Within ML-r2SCAN meta-GGA, Pd24Sn2Ag2Cu2Y11 in Cmce, #64 is found to have an absorption of a small sphere in water (700 to 1350 nm) of 5.78 μm²/μm³. Within ML-r2SCAN meta-GGA, Tl2Hg2Ba in P42/mnm, #136 is found to have an absorption of a small sphere in water (700 to 1350 nm) of 4.13 μm²/μm³. Within ML-r2SCAN meta-GGA, Ca3Tb2Sb6Rh3 in P1, #1 is found to have an absorption of a small sphere in water (700 to 1350 nm) of 6.66 μm²/μm³. Within ML-r2SCAN meta-GGA, Co33K28N4O11 in P21/m, #11 is found to have an absorption of a small sphere in water (700 to 1350 nm) of 6.55 μm²/μm³. Within ML-r2SCAN meta-GGA, Re2W3Hf2 in I4/mmm, #139 is found to have an absorption of a small sphere in water (700 to 1350 nm) of 3.79 μm²/μm³. Within ML-r2SCAN meta-GGA, GaPdMg4 in R3m, #160 is found to have an absorption of a small sphere in water (700 to 1350 nm) of 3.31 μm²/μm³. Within ML-r2SCAN meta-GGA, Sr2InGa9Pd5 in I4/mmm is found to have an absorption of a small sphere in water (700 to 1350 nm) of 4.12 μm²/μm³. La3Y21Te12As4Pb8 in P21/m, #11 was studied in ML-r²SCAN+rVV10, where its absorption of a small sphere in water (700 to 1350 nm) equals 7.07 μm²/μm³. Within ML-r²SCAN+rVV10, Ga2Nb2LiTe6 in P3m1, #156 is found to have an absorption of a small sphere in water (700 to 1350 nm) of 2.64 μm²/μm³. In8NiLa2 in P4/mmm, #123 was studied in ML-r2SCAN meta-GGA, where its absorption of a small sphere in water (700 to 1350 nm) equals 3.73 μm²/μm³. ZnCuPdTb in R3m, #160 was studied in ML-r2SCAN meta-GGA, where its absorption of a small sphere in water (700 to 1350 nm) equals 4.24 μm²/μm³. Within ML-r2SCAN meta-GGA, LaHfMg2Ge3Rh6 in P4/mmm, #123 is found to have an absorption of a small sphere in water (700 to 1350 nm) of 5.21 μm²/μm³. Within ML-r2SCAN meta-GGA, PtAg4Al12Y2Ca in Im-3m, #229 is found to have an absorption of a small sphere in water (700 to 1350 nm) of 4.75 μm²/μm³. Within ML-r2SCAN meta-GGA, Al2CrV3 in Cmmm, #65 is found to have an absorption of a small sphere in water (700 to 1350 nm) of 3.40 μm²/μm³. Within ML-r2SCAN meta-GGA, Pd3Cu2Ga4Al3Y2 in P31m, #157 is found to have an absorption of a small sphere in water (700 to 1350 nm) of 5.92 μm²/μm³. InNiSr in Pnma, #62 was studied in ML-r2SCAN meta-GGA, where its absorption of a small sphere in water (700 to 1350 nm) equals 6.20 μm²/μm³. Pt3RhMg2 in R-3m, #166 was studied in ML-r2SCAN meta-GGA, where its absorption of a small sphere in water (700 to 1350 nm) equals 3.49 μm²/μm³. Within ML-r2SCAN meta-GGA, Al9Cu2Mg3 in Immm, #71 is found to have an absorption of a small sphere in water (700 to 1350 nm) of 2.52 μm²/μm³. ScTa2NbN4 in P2/m was studied in ML-r2SCAN meta-GGA, where its absorption of a small sphere in water (700 to 1350 nm) equals 1.88 μm²/μm³. PdSc6Sb2 in P-62m, #189 was studied in ML-r2SCAN meta-GGA, where its absorption of a small sphere in water (700 to 1350 nm) equals 6.88 μm²/μm³. Sr2As3 in Pnna, #52 was studied in ML-r2SCAN meta-GGA, where its absorption of a small sphere in water (700 to 1350 nm) equals 7.20 μm²/μm³. PtRh5Ca2 in Pbam, #55 was studied in ML-r2SCAN meta-GGA, where its absorption of a small sphere in water (700 to 1350 nm) equals 2.68 μm²/μm³. Within ML-r2SCAN meta-GGA, AuBa in Pnma, #62 is found to have an absorption of a small sphere in water (700 to 1350 nm) of 8.38 μm²/μm³. TlAg2Al4 in Cmmm was studied in ML-r2SCAN meta-GGA, where its absorption of a small sphere in water (700 to 1350 nm) equals 2.13 μm²/μm³.